ML-hybrid DFT (HSE06) gives the neutral oxygen vacancy in AgGeNbO5 (space group #15) (O-rich regime) a formation energy of 3.20 eV.

ML-DFT (r2SCAN) predicts that the neutral silicon vacancy in MgSrSi (space group #62) (Si-rich regime) has a formation energy of 2.46 eV.

ML-r²SCAN+rVV10 predicts that the neutral lithium vacancy in CrLiS2 (space group #160) (Li-rich regime) has a formation energy of 2.97 eV.

ML-DFT (r2SCAN) predicts that the neutral yttrium vacancy in Al20V2Y (space group #227) (Y-rich regime) has a formation energy of 2.40 eV.